A machine-learned model estimated all of the following values to approximate the stated functional; they are not calculations or measurements. Some random noise has been added.

Going by surrogate r2SCAN, the work of separation (relaxed, with the impurity staying on whichever surface gives the lower energy) for the interface between Au(001) and Si-ended CoSi(111) (FeSi structure) containing O at a coverage of 0.88 ML (remark: not checked against measurements) should be 0.4 J/m2.
In this work, the film-substrate work of separation (including relaxation, with the impurity remaining on the surface where it is more stable) for Ag(111) deposited over 5.7e14 B atoms per square centimetre on TaN(001) (rock salt structure) (remark: this method has passed no lab check, and failed one on pairs that react) at the surrogate r2SCAN+rVV10 level is 2.42 J/m2.
Method: surrogate r2SCAN; property: interfacial work of separation; structure: CuZn(110) bonded to N-ended TaN(0001) (tungsten carbide structure) with S at a dose of 1.1e15 cm^-2 in between (remark: not checked against measurements); value: 0.19 J/m2.
The table lists the surrogate r2SCAN work of separation (relaxed separated slabs minus the joined interface, per unit area, with the impurity on its preferred side) for NaF(001) (rock salt structure) coated with In(101), with 1/2 ML of S at the boundary (remark: not checked against measurements) as about 0.37 J/m2.
For an interface holding 0.33 ML of N between Re(0001) and NbN(001) (rock salt structure) (remark: not checked against measurements), surrogate r2SCAN gives the relaxed film-substrate work of separation as 2.4 J/m².
Within the surrogate r2SCAN approximation, the work of separation after relaxation for a layer of W(110) on a substrate of LaScO3(100) (orthorhombic perovskite structure) with B at a coverage of 0.83 ML sandwiched between them (remark: not checked against measurements) takes the value about 1.6 J/m2.
The relaxed separation work (lower of the values for leaving the impurity on the film or on the substrate) that surrogate r2SCAN+rVV10 assigns to a film of Cu(001) on TiC(110) (rock salt structure) with 2.5 atoms of S per square nanometre at the interface (remark: this method has passed no lab check, and failed one on pairs that react) is 3.0 J/m².
The surrogate r2SCAN+rVV10 data give the work of separation (relaxed, with the impurity staying on whichever surface gives the lower energy) for NiAl(110) on Al-ended Ti2AlC(0001) (211 MAX structure) with H impurities at 1.1e15 cm⁻² between them (remark: this method has passed no lab check, and failed one on pairs that react) as about 1.7 J/m².
The value we adopt for the surrogate r2SCAN+rVV10 relaxed work of separation (cost per unit area of detaching the film, with the impurity on the more favourable face) of the Ag(111)/NiGe(111) (MnP structure) stack with 4.9 atoms of Zr per square nanometre between the layers (remark: this method has passed no lab check, and failed one on pairs that react) is 2.20 J/m2.
For Al(111)/B-ended aluminium diboride-type HfB2(0001) with 5.0e14 atoms/cm² of C between film and substrate (remark: this method has passed no lab check, and failed one on pairs that react), the film-substrate work of separation (including relaxation, with the impurity remaining on the surface where it is more stable) expected from surrogate r2SCAN+rVV10 is 2.8 J/m².
Turning to the CuZn(110)-on-TaN(001) (rock salt structure) interface carrying Cl at 0.60 monolayer coverage (remark: this method has passed no lab check, and failed one on pairs that react), the surrogate r2SCAN+rVV10 interfacial work of separation amounts to 0.8 J/m2.
For a system consisting of TiN(001) deposited over H at a coverage of 1/4 ML on Hf-ended orthorhombic perovskite-type SrHfO3(101) (remark: this method failed a lab check: a work of adhesion's change between two substrates), the surrogate r2SCAN+rVV10 interfacial work of separation is about 1.7 J/m².
